# Estimates from a network trained on simulations for materials that may not exist

When Ir2O3F in Immm is calculated with ML-r2SCAN, the net magnetization is 0.001 Bohr magnetons per atom.
When orthorhombic Mn4BLa3 in Cmcm is calculated with ML-r2SCAN, the net magnetization is 0.001 Bohr magnetons per atom.
We ran ML-r2SCAN on cubic Mg2Mn4As2S2O9 in F-43m and found that its net magnetization is 0.000 Bohr magnetons per atom.
When monoclinic CsMgDySe3 in P21/c is calculated with ML-r2SCAN (remark: 4f moments left out), the net magnetization is 0.000 Bohr magnetons per atom.